Crystal, Theory, Ec − EF at the interface [eV]
Mg(0001) on NaTaO3(010) (orthorhombic perovskite structure), ML-r2SCAN+rVV10 with HSE06 band edges, 0.00
La(111) on ScPO4(100) (zircon structure), ML-r2SCAN+rVV10 with HSE06 band edges, 1.34
Al3Sc(111) on ZnO(11−20) (wurtzite structure), ML-r2SCAN+rVV10 with HSE06 band edges, -0.28
LiTaO3 (10−10) covered by AgMg (110), ML-r2SCAN+rVV10 with HSE06 band edges, 0.73
ZrO2-terminated BaZrO3 (001) covered by Ru (0001), ML-r2SCAN+rVV10 with HSE06 band edges, 1.79
LaScO3 (001) covered by Fe (110), ML-r2SCAN+rVV10 with HSE06 band edges, 1.89
Pd(001) on MgF2(110) (rutile structure), ML-r2SCAN+rVV10 with HSE06 band edges, 3.41
β-gallia-structured Ga2O3 (100) covered by Cu3Au (111), ML-r2SCAN+rVV10 with HSE06 band edges, 0.70
β-gallia-structured Ga2O3 (010) covered by Sn (100), ML-r2SCAN+rVV10 with HSE06 band edges, 0.98
SrMoO4 (001) covered by Pt (001), ML-r2SCAN+rVV10 with HSE06 band edges, 1.60
HfSiO4 (100) covered by Sb (0001), ML-r2SCAN+rVV10 with HSE06 band edges, 2.67
Ru(0001) on LaOCl(001) (matlockite structure), ML-r2SCAN+rVV10 with HSE06 band edges, 1.78
CaTiO3 (100) covered by Sb (0001), ML-r2SCAN+rVV10 with HSE06 band edges, 0.65
Sc2O3 (110) covered by Sb (0001), ML-r2SCAN+rVV10 with HSE06 band edges, 3.18
Sn(100) on PbF2(111) (fluorite structure), ML-r2SCAN+rVV10 with HSE06 band edges, 2.12
Ta(110) on Hf-ended SrHfO3(010) (orthorhombic perovskite structure), ML-r2SCAN+rVV10 with HSE06 band edges, 1.84
α-cristobalite-structured SiO2 (101) covered by Os (0001), ML-r2SCAN+rVV10 with HSE06 band edges, 4.04
anatase-structured TiO2 (101) covered by Pb (111), ML-r2SCAN+rVV10 with HSE06 band edges, 0.17
corundum-structured Al2O3 (11−20) covered by CuAu (101), ML-r2SCAN+rVV10 with HSE06 band edges, 3.50
Na2O (111) covered by Cu (001), ML-r2SCAN+rVV10 with HSE06 band edges, 2.47
polar orthorhombic hafnia-structured HfO2 (110) covered by Pd (111), ML-r2SCAN+rVV10 with HSE06 band edges, 3.47
LaAlO3 (11−20) covered by Sc (0001), ML-r2SCAN+rVV10 with HSE06 band edges, 0.84
layered boron nitride-structured BN (0001) covered by Ag (001), ML-r2SCAN+rVV10 with HSE06 band edges, 2.68
HfSiO4 (100) covered by CuZn (110), ML-r2SCAN+rVV10 with HSE06 band edges, 2.55
Na2O (110) covered by W (110), ML-r2SCAN+rVV10 with HSE06 band edges, 0.03
B2O3 (01−11) covered by Cu3Au (111), ML-r2SCAN+rVV10 with HSE06 band edges, 3.39
KCl (110) covered by Sn (100), ML-r2SCAN+rVV10 with HSE06 band edges, 2.94
HfSiO4 (101) covered by Co (0001), ML-r2SCAN+rVV10 with HSE06 band edges, 3.73
Pd(001) on HfO2(110) (polar orthorhombic hafnia structure), ML-r2SCAN+rVV10 with HSE06 band edges, 3.43
Ca-terminated CaSnO3 (010) covered by W (110), ML-r2SCAN+rVV10 with HSE06 band edges, 0.04
diamond-structured C (111) covered by K (110), ML-r2SCAN+rVV10 with HSE06 band edges, 3.30
Y2Si2O7 (110) covered by Na (110), ML-r2SCAN+rVV10 with HSE06 band edges, 1.31